Values estimated by a neural network for possibly hypothetical materials (not first-principles results)

ML-r2SCAN+rVV10 run on Hf(OH)2Cl·2H2O (No. 15), (010) face, from the bulk band edges finished: ionisation energy = 7.15 eV
ML-r2SCAN+U run on MnSnF4 (No. 2), (100) face, from the bulk band edges finished: ionisation energy = 5.88 eV
ML-r2SCAN run on SrLa2RhO6 (P21/c), (11-1) surface, from the bulk band edges finished: ionisation energy = 3.50 eV
ML-r2SCAN+rVV10 run on RbSrPS4 (No. 62), (101) face, from the bulk band edges finished: ionisation energy = 5.10 eV
ML-HSE06 run on Lu2VO4(AsO4) (I-4m2), (100) surface, from the bulk band edges finished: ionisation energy = 9.00 eV
ML-r2SCAN run on Ga4GeTe7 (Pc), (10-1) surface, from the bulk band edges finished: ionisation energy = 5.16 eV
ML-HSE06 run on bismuth oxyselenide (No. 58), (100) face, from the bulk band edges finished: ionisation energy = 5.04 eV
ML-r2SCAN run on BeTa2O6 (No. 136), (110) face, from the bulk band edges finished: ionisation energy = 7.94 eV
ML-r2SCAN run on Ca3Al2N4 (C2/c), (20-1) surface, from the bulk band edges finished: ionisation energy = 3.05 eV
ML-HSE06 run on SiC3Se2O6 (No. 186), (11-22) face, from the bulk band edges finished: ionisation energy = 7.49 eV
ML-HSE06 run on BiAsSe3 (No. 62), (101) face, from the bulk band edges finished: ionisation energy = 5.64 eV
ML-r2SCAN+U run on Mg2Zr2V3NiO12 (No. 15), (100) face, from the bulk band edges finished: ionisation energy = 4.00 eV